Properties predicted by machine learning for known or invented materials (not calculations).

* CsPd2Rh2O8 (P21/m): ML-DFT-r2SCAN bulk modulus 53 GPa
* LaPtGe2 (No. 71): ML-DFT-r2SCAN bulk modulus 111 GPa